Y$_3$CoO$_6$ in R$\bar{3}$, no. 148, Vac$_\text{O}$ center by ML-DD-RSH-CAM (remark: further charges may be stable) -> trap level E$_t$ − E$_v$ (+1/0) 4.00 eV
Rb2Si2O5 in P21/c, (100) surface, from the bulk band edges by ML-DFT (r2SCAN) -> VBM depth below vacuum 4.67 eV
fcc copper, isolated Sn impurity by ML-DFT (r2SCAN) -> solution energy relative to the elemental solute 0.53 eV
PdS$_2$ monolayer supported on ZrTe$_2$ by ML-r2SCAN+rVV10 with HSE06 band edges (remark: this method failed a lab check) -> φ$_{Bn}$ 0.99 eV
non-crystalline Co$_{93}$Zr$_7$ by ML-DFT (r2SCAN) (remark: a learned potential made the glass) -> formation energy 0.05 eV atom⁻¹
Pd(001)/W5Si3-structured W$_5$Si$_3$(101) by ML-r2SCAN+rVV10 (remark: this method failed a lab check) -> ideal work of separation (W$_{sep}$) 4.65 J/m^2
calcium bromide chloride (CaBrCl) in P3m1, no. 156 by ML-hybrid DFT (HSE06) -> estimated bandgap 6.12 eV
Ba$_3$Y$_2$Si$_3$O$_{12}$ in Pnma, no. 62 by ML-hybrid DFT (HSE06) -> estimated bandgap 6.14 eV